Estimates, from a fitted model

# ML-estimated polycrystalline bulk modulus [gigapascals]; ML-estimated enthalpy of formation ΔH_f [eV/atom]; ML-estimated Young's modulus [GPa]; ML-estimated Debye temperature [K]
Gd2CdO4: 126, -3.07, 124, 330
copper metastannate (CuSnO3): 90, -1.44, 134, 390
Mn2B3 [Cmcm, No. 63]: 221, -0.38, 370, 810
Sn7Fe3: 90, -0.02, 124, 290
CeMgAs: 61, -1.02, 88, 270
Ni2B2YO: 188, -1.20, 241, 520
osmium digermanide (OsGe2): 193, -0.10, 242, 380
BaSr13Sc4Ru3O26: 129, -3.02, 165, 440
CeInMo: 82, -0.31, 87, 200
BaH4Zn: 26.3, -0.40, 43.4, 280
Ca2CrReO6: 181, -2.60, 220, 530
Tm2Zr3: 68, -0.10, 83, 230
CdHf: 95, -0.13, 117, 230
RbEu(CoAs)4: 46.9, -0.54, 81, 240
IrTi2: 188, -0.67, 183, 330
Zr0.07Ta0.93: 191, -0.03, 175, 260
As2Pt3S8: 23.7, -0.32, 39.7, 190
YYbTe3: 42.8, -1.55, 53, 180
C0.8N0.2: 56, 0.20, 117, 640
Sm2Sr: 22.1, 0.00, 29.5, 150
As2S8Pd3: 18.3, -0.27, 28.7, 190
Cu7Sb10Br8O18 [P-1]: 31.3, -1.10, 44.7, 210
Ta3Ni2O: 261, -0.85, 280, 340
InSn3: 46.6, -0.06, 35.6, 160